Predictions of a model fitted to DFT for real and hypothetical materials.

When KScO2 (space group C2/c) is calculated with ML-r2SCAN+rVV10 and r2SCAN, the electron polaron mass is 1.86 m_e.
We ran ML-r²SCAN on MgAl2SiO6 (space group P-1) and found that its electron polaron mass is 0.60 m_e.
We ran ML-r2SCAN+rVV10 and r2SCAN on Be3Cd12Sn8Se29 (space group Cmc21) and found that its electron polaron mass is 0.46 m_e.
We ran ML-r²SCAN on LaRb3O3 (space group R-3) and found that its electron polaron mass is 0.81 m_e.
We ran ML-r²SCAN on BaZnCrF7 (space group P21/c) and found that its electron polaron mass is 14.0 m_e.
We ran ML-r2SCAN+rVV10 and r2SCAN on Ca3Sb2Se2O4 (space group R-3m) and found that its electron polaron mass is 0.61 m_e.
We ran ML-r2SCAN+rVV10 and r2SCAN on AuAsS4 (space group P-1) and found that its electron polaron mass is 0.90 m_e.
We ran ML-r²SCAN on Pr(HCO2)3 (space group R3m) and found that its electron polaron mass is 3.39 m_e.
We ran ML-r²SCAN on RbNdGeO4 (space group Pbcn) and found that its electron polaron mass is 0.76 m_e.
We ran ML-r²SCAN on LiZnAs (lithium zinc arsenide) (space group F-43m) and found that its electron polaron mass is 0.094 m_e.
When La2ScAl3O9 (space group Amm2) is calculated with ML-r²SCAN, the electron polaron mass is 1.57 m_e.
When Ca3Gd4Al3Ga3O17 (space group Cc) is calculated with ML-r²SCAN, the electron polaron mass is 7.4 m_e.